Estimates, from a fitted model

# ML-estimated formation enthalpy [eV/at.]; ML-estimated linear thermal expansion coefficient [ppm/K]
cadmium tin sulfide Cd<sub>2</sub>Sn<sub>2</sub>S is -0.24 17
monoclinic zinc bismuth sulfide ZnBi<sub>2</sub>S<sub>4</sub> [C2/m] is -0.49 13
strontium bismuth iridium oxide Sr<sub>2</sub>Bi<sub>4</sub>Ir<sub>3</sub>O<sub>15</sub> is -1.48 10
lithium magnesium fluoride Li<sub>2</sub>MgF<sub>4</sub> is -3.52 21
BrRu2 [P63/mmc] is -0.08 16
GeSb<sub>6</sub>Se<sub>10</sub> is -0.26 18
hexagonal intermetallic Ce<sub>2</sub>Ga [P6<sub>3</sub>/mmc] is -0.46 12
Cs3K(MoO4)2 is -2.24 32
Mg<sub>2</sub>P<sub>2</sub>PtW<sub>2</sub>O<sub>14</sub> is -2.33 7.1
NaH<sub>2</sub>ClO is -1.46 31
trigonal NdSeI [P3m1] is -1.96 17
chromium tantalum selenide Cr<sub>0.06</sub>Ta<sub>0.94</sub>Se<sub>2</sub> is -0.88 12
monoclinic chromium arsenide CrAs<sub>2</sub> [C2/m] is -0.22 12
HP<sub>3</sub> is 0.03 18
K<sub>3</sub>SbF<sub>8</sub> is -2.85 33
cubic Sn<sub>0.0597</sub>Ge<sub>0.9359</sub>S [Fm-3m] is -0.32 16